# A fitted model's guesses for real and hypothetical materials (not calculations)

Within ML-r2SCAN with HSE06 band edges, O_i in RaHf(PO4)2 in No. 12 (defect formation energy minimized over growth conditions) (remark: further charges may be stable) is found to have a formation energy with Fermi level in mid gap of 2.8 eV.

Within ML-r2SCAN+rVV10, Rh(111) on top of IrSi(010) (remark: this method failed a lab check) is found to have a work of separation of 4.5 J/m².

β-Al0.75In0.5Ga0.75O3/β-Al0.25In0.5Ga1.25O3 on β-Ga2O3(001) was studied in an ML model of a dielectric-dependent hybrid with spin–orbit coupling (remark: this method failed a lab check), where its hole barrier from the first layer into the second equals -0.1 eV.

Y2Sc4Ti6O21 in No. 82 was studied in ML-DFT-r2SCAN, where its electronic permittivity equals 5.4.

Within ML-r2SCAN with hybrid band edges, a-TiSiO4/GaN (remark: a learned potential made the glass; this method failed a lab check) is found to have an electron barrier of 1.7 eV.

Within ML-DFT-r2SCAN, Mg2Np5Ta5N12 (110) in No. 119 is found to have a work function of 2.8 eV.

Li3Ti4SbO12 in No. 146 was studied in ML-DFT-r2SCAN, where its formation energy equals -2.8 eV/atom.

Within ML-RPBE, Ce3Pd12US16 (211) in No. 202 is found to have an adsorption energy of CO by RPBE of -0.9 eV.

the junction between NaNbO3 and Sr0.5Pb0.5ZrO3 on a (001) KNbO3 substrate was studied in an ML model of a dielectric-dependent hybrid with spin–orbit coupling (remark: this method failed a lab check), where its hole barrier from the first layer into the second equals -0.8 eV.

Within ML-r2SCAN+rVV10 with HSE06 band edges, a ZrW2(110) contact on HfSiO4(101) (remark: this method failed a lab check) is found to have an electron barrier of 2.8 eV.

Within ML-DFT-r2SCAN, Al5N4F (011) in No. 71 is found to have a surface energy of 1.2 J/m2.

AgAsSe3 in R-3 was studied in ML-r2SCAN+rVV10, where its formation energy equals 0.0 eV/atom.

Within ML-DFT-r2SCAN, GaSb2Pd5Pt5O in Pmmn is found to have a plasma frequency of 3.4 eV.

AgAlSnSe4 (102) in No. 82 was studied in ML-DFT-r2SCAN, where its ionization energy equals 5.8 eV.

NaFeInH6 in No. 149 was studied in ML-DFT-r2SCAN, where its predicted band gap equals 1.4 eV.

RhPd4Ga3 in No. 47 was studied in ML-DFT-PBEsol, where its phonon-limited resistivity at 300 K equals 17 μΩ cm.